Estimates for ideal, clean interfaces

[ML-estimated r²SCAN+rVV10] SrTl(110) covered by Ni5Ge3(100): work of separation W_sep = 2.23 J/m²
[ML-estimated r²SCAN+rVV10] PbO(100) covered by LaZn5(0001) (remark: this method failed a lab check: work of separation): work of separation W_sep = 0.57 J/m²
[ML-estimated r²SCAN+rVV10] B6O(01-12) covered by triclinic HfZrO4(001) [baddeleyite (001)]: work of separation W_sep = 3.53 J/m²
[ML-estimated r²SCAN+rVV10] Mo2C(111) covered by YSi(010): work of separation W_sep = 2.93 J/m²
[ML-estimated r²SCAN+rVV10] MoSe2(0001) covered by Ni3S2(10-11) (remark: this method failed a lab check: work of separation): work of separation W_sep = 0.48 J/m²
[ML-estimated r²SCAN+rVV10] Ti3AlC(100) covered by Y2C3(100): work of separation W_sep = 3.02 J/m²
[ML-estimated r²SCAN+rVV10] I4/mcm Zr2Ni(211) on I4/m Ti5Te4(110): work of separation W_sep = 1.91 J/m²
[ML-estimated r²SCAN+rVV10] YSb(100) covered by LaMg3(100): work of separation W_sep = 1.16 J/m²
[ML-estimated r²SCAN+rVV10] Na3OCl(110) covered by MgSc2S4(110): work of separation W_sep = 1.05 J/m²
[ML-estimated r²SCAN+rVV10] V3S(100) covered by Cu(100): work of separation W_sep = 3.03 J/m²
[ML-estimated r²SCAN+rVV10] Sn(100)–LaGaO3(100) (orthorhombic perovskite type) interface (remark: this method failed a lab check: a work of adhesion's change between two substrates): work of separation W_sep = 0.8 J/m²
[ML-estimated r²SCAN+rVV10] RbO(011) covered by BaF2(111): work of separation W_sep = 0.23 J/m²